Neural-network predictions

ML-r2SCAN+U predicts that Sr2LaCrO5 (P4/nmm) has a net spin moment of 0.000 μB/atom.
ML-r2SCAN+rVV10 shifted to the HSE06 gap predicts that CsTlHg2Se4 (I222) has a birefringence (λ = 589 nm) of 0.49.
ML-r2SCAN+U+rVV10 predicts that Ca2FeS3Br (P4/nmm) has a net spin moment of 0.000 μB/atom.
ML-DFT (r2SCAN) predicts that barium magnesium disilicate (Ba2MgSi2O7) (P-42_1m) has a max. shear d coefficient of 2.16 pC/N.